Surrogate-model predictions for possibly hypothetical materials (not calculations):

Ag4FeMg3 in Im-3m, (310) surface | ML-r2SCAN meta-GGA | γ_surf 1.12 J m-2
CuCdAlTe3 in #20, (110) facet | ML-r2SCAN meta-GGA | γ_surf 0.33 J m-2